According to ML-HSE06, tetragonal CoPO4 (cobalt(III) phosphate) in I41md, #109 has an estimated E_gap of 2.88 eV. At the ML-HSE06 level, trigonal CH6F6N3P in P31m, #157 shows an estimated E_gap of 7.47 eV.